ScGe on AlN(000-1) | ML-r2SCAN with HSE06 band edges (remark: this method failed a lab check) | ΦBn: 2.31 eV
Ga3 Pd1 Sr1 (space group Cmcm), Ga vacancy hopping, path: the easiest | ML-r2SCAN on a learned potential's paths | migration energy barrier: 0.70 eV
Ga1 Se2 Y3 (space group Immm) | ML-r2SCAN | ΔHf: -1.64 eV atom⁻¹
ScAlN2(100) [wurtzite (11-20)]/rhombohedral LaAlO3(01-12) interface | ML-r2SCAN+rVV10 with HSE06 band edges | VBO (ScAlN2 relative to LaAlO3): 1.30 eV
Cd2 K4 Se17 Sn3 Zr5 (space group C2/m) | ML-r2SCAN+rVV10 | estimated electronic band gap: 0.85 eV
NiAl(110) bonded to LiTaO3(11−20) (lithium niobate type) | ML-r2SCAN+rVV10 with HSE06 band edges | ΦBn: 1.14 eV
Cu2 Hf1 Te3 (space group C2/m), Zn substituting for Cu | ML-HSE06 (remark: further charges may be stable) | charge-state transition level (+/0) referenced to the VBM: 0.45 eV
N3 Na2 Np1 (space group C2/m), missing N atom | an ML model of the study of a defect (r2SCAN, against HSE06's band edges) (remark: further charges may be stable) | E_form (mid-gap Fermi level, growth conditions favoring the defect): 0.44 eV
Sr0.5Pb0.5TiO3/K0.5Na0.5NbO3, (001) orientation, at the in-plane lattice constant of SrTiO3 | an ML model of a dielectric-dependent hybrid + spin-orbit coupling (remark: this method failed a lab check) | VBO (Sr0.5Pb0.5TiO3 relative to K0.5Na0.5NbO3): 1.14 eV
B1 Cl2 K1 O3 Zn2 (space group R32) | ML-HSE06 | estimated electronic band gap: 5.65 eV
Hf2 S6 Ti1 (space group C2/m) | ML-HSE06 | ion-clamped dielectric constant: 8.4
Sb contact on AlN(000-1) | ML-r2SCAN | γ_int: 1.94 J/m^2